Machine-learning estimates, not calculations

The N(O)–Li(Hf) complex in m-HfO2 was studied in ML-predicted DFT-HSE06, where its binding energy (positive if they attract) (Li_Hf(-3) + N_O(+2) → Li_Hf–N_O(-1)) equals 2.55 eV.

Within estimated DFT-HSE06, B on In's site next to Cd on In's site in zinc-blende InP (F-43m) is found to have a binding energy (positive if they attract) (between neutral defects) of 0.04 eV.

Within ML-estimated DFT-HSE06, the Mn(Al)–Mn(Al) complex in corundum (Al2O3) is found to have a binding energy (positive if they attract) (Mn_Al(0) + Mn_Al(+1) → Mn_Al–Mn_Al(+1)) of 0.53 eV.

Cl on O's site next to Zn on In's site in bixbyite In2O3 (Ia-3) was studied in ML-estimated DFT-HSE06, where its binding energy (positive if they attract) (Fermi level at the host's own trapped hole's level) equals 0.24 eV.

The Si(Sr)–Sb(Ti) complex in tetragonal SrTiO3 (No. 140) was studied in ML-estimated DFT-HSE06 (remark: shallow levels aren't counted), where its transition level above valence band (+1/0) equals 3.28 eV.

The Li(i)–Be(i) complex in monoclinic Ga2O3 was studied in surrogate DFT-HSE06, where its binding energy (positive if they attract) (between neutral defects) equals 0.31 eV.

The C(Hf)–C(Hf) complex in hafnon (HfSiO4) was studied in ML-DFT-HSE06, where its binding energy (positive if they attract) (C_Hf(0) + C_Hf(+1) → C_Hf–C_Hf(+1)) equals 1.76 eV.

Within ML-predicted DFT-HSE06, the C(i)–Bi(Si) complex in 4H-SiC (remark: shallow levels aren't counted) is found to have a transition level above valence band (+2/+1) of 0.98 eV.

The v(Si)–Li(Si) complex in β-Si3N4 (No. 176) was studied in ML-predicted DFT-HSE06, where its binding energy (positive if they attract) (Li_Si(-3) + v_Si(-3) → Li_Si–v_Si(-6)) equals -2.4 eV.

Within ML-DFT-r2SCAN, Cd migration by the interstitial mechanism in Si (Fd-3m) (diamond-cubic, charge +2) is found to have a migration barrier of 0.63 eV.

Within ML-estimated DFT-r2SCAN, B hopping between interstitial positions in ZnO (zinc oxide) (No. 186) (wurtzite, charge state +1) is found to have a migration barrier of 1.07 eV.

The Mo(Ti)–Hf(Ti) complex in rutile (TiO2) was studied in estimated DFT-HSE06, where its binding energy (positive if they attract) (between neutral defects) equals 0 eV.

Within ML-DFT-HSE06, the v(N)–v(N) complex in w-AlN is found to have a binding energy (positive if they attract) (v_N(-1) + v_N(0) → v_N–v_N(-1)) of 1.25 eV.

P on Si's site next to Se on Si's site in zinc-blende SiGe (F-43m) (an ordered alloy) was studied in ML-predicted DFT-HSE06, where its binding energy (positive if they attract) (P_Si(+1) + Se_Si(+1) → P_Si–Se_Si(+2)) equals -0.19 eV.

Migration of the Ge(Mg)–v(Mg) pair in MgO (magnesium oxide) (No. 225) (rock-salt, charge state 0) was studied in surrogate DFT-r2SCAN, where its migration barrier equals 2.59 eV.

Within ML-estimated DFT-HSE06, the P(Zn)–As(In) complex in InGaZnO4 (indium gallium zinc oxide) (No. 10) (alloy in an ordered configuration) is found to have a binding energy (positive if they attract) (between neutral defects) of 0.31 eV.

The O(i)–Mg(Si) complex in quartz (SiO2) (No. 154) was studied in ML-DFT-HSE06 (remark: shallow levels aren't counted), where its transition level above valence band (+2/+1) equals 0.98 eV.

Within ML-estimated DFT-HSE06, As on Zr's site next to Ga on Zr's site in monoclinic ZrO2 (P21/c) (remark: shallow levels aren't counted) is found to have a transition level above valence band (-2/-4) of 4.72 eV.

The Re(Hf)–Al(Hf) complex in ordered Hf0.5Zr0.5O2 (No. 7) (alloy in an ordered configuration) was studied in ML-DFT-HSE06 (remark: shallow levels aren't counted), where its transition level below conduction band (+1/0) equals 2.63 eV.

Migration of the Na(B)–v(B) pair in B1 N1 (No. 216) (zinc-blende, charge state -5) was studied in ML-DFT-HSE06, where its migration barrier equals 3.36 eV.

Within ML-DFT-r2SCAN, Sb hopping between interstitial positions in Ge1 O2 (No. 136) (rutile, charge state +3) is found to have a migration barrier of 1.67 eV.

Within estimated DFT-HSE06, the Lu(Si)–Li(Si) complex in sinoite (Si2N2O) is found to have a binding energy (positive if they attract) (Li_Si(-1) + Lu_Si(-1) → Li_Si–Lu_Si(-2)) of 0.5 eV.

Vanadium on a lattice site neighboring S on a lattice site in C (No. 227) was studied in ML-DFT-HSE06, where its binding energy (positive if they attract) (S_C(+1) + vanadium_C(0) → S_C–vanadium_C(+1)) equals 2.38 eV.

Within ML-predicted DFT-HSE06, Ga on O's site next to interstitial H in Cu2O (Pn-3m) is found to have a binding energy (positive if they attract) (Fermi level at mid-gap) of 1.1 eV.

Within ML-estimated DFT-HSE06, the Cu(i)–Co(i) complex in diamond-cubic Ge is found to have a binding energy (positive if they attract) (Fermi level at the conduction band's bottom) of 0.07 eV.

Interstitial Cr next to interstitial Fe in 2H-WS2 (P63/mmc) was studied in ML-DFT-HSE06, where its binding energy (positive if they attract) (Cr_i(0) + Fe_i(0) → Cr_i–Fe_i(0)) equals 0.48 eV.

Vanadium at an interstitial site neighboring Ca replacing Ga in alpha-GaN was studied in ML-DFT-HSE06, where its binding energy (positive if they attract) (between neutral defects) equals 3.37 eV.